Machine-learning estimates, not calculations

crystal, system, functional, remark, ε(-2/-3) − E_V [eV]
monoclinic HfO2, complex of the F_i defect and the Ni_i defect at nearest-neighbour separation, ML-HSE06, shallow levels aren't counted, 5.6